A (100)-oriented surface of Bi1 F6 K1 Tl1 [P21/c, monoclinic] was studied in ML-r2SCAN, where its ionization energy equals 6.83 eV.
Within ML-r2SCAN, a (331)-oriented surface of Ba1 O27 Sr26 [Fm-3m, cubic] is found to have an ionization energy of 3.43 eV.
Within ML-r2SCAN+rVV10, a (01-12)-oriented surface of Bi1 Ga1 O3 [R-3c, rhombohedral] is found to have an ionization energy of 5.41 eV.
A (001)-oriented surface of Ag2 O6 Sn1 Te1 [P21/c, monoclinic] was studied in ML-r2SCAN, where its ionization energy equals 5.64 eV.
The (100) surface of Ag6Ga2O8(PH2)F [C2] was studied in ML-r2SCAN, where its ionization energy equals 5.79 eV.
Within ML-r2SCAN+rVV10, the (101) surface of C7H11Cl4N2Sb [C2/c] is found to have an ionization energy of 6.30 eV.
The (111) surface of Cs3VSe4 [I-43m] was studied in ML-r2SCAN, where its ionization energy equals 4.10 eV.
Within ML-r2SCAN, a (10-14)-oriented surface of B12 He1 [R-3m, rhombohedral] is found to have an ionization energy of 4.89 eV.
Within ML-r2SCAN, a (0001)-oriented surface of O12 Ru1 Y6 [R-3, rhombohedral] is found to have an ionization energy of 5.68 eV.
A (041)-oriented surface of In1 Li1 Mg2 O5 Zn1 [Cm, monoclinic] was studied in ML-r2SCAN+U, where its ionization energy equals 5.55 eV.
A (010)-oriented surface of Al1 Li1 S1 Se1 [Cc, monoclinic] was studied in ML-r2SCAN+rVV10, where its ionization energy equals 6.43 eV.
Within ML-r2SCAN+rVV10, the (001) surface of SnNbF6 [P-1] is found to have an ionization energy of 4.64 eV.
The (001) surface of Ca2InBO5 [Pnma] was studied in ML-r2SCAN, where its ionization energy equals 5.70 eV.
Within ML-r2SCAN+rVV10, the (010) surface of GdBe4AgPt2O8 [Cccm] is found to have an ionization energy of 4.26 eV.
Within ML-r2SCAN, the (10-2) surface of BaVN3 [P21/c] is found to have an ionization energy of 3.31 eV.
A (101)-oriented surface of SiS2 (silicon disulfide) [P-4, tetragonal] was studied in ML-r2SCAN+rVV10, where its ionization energy equals 6.45 eV.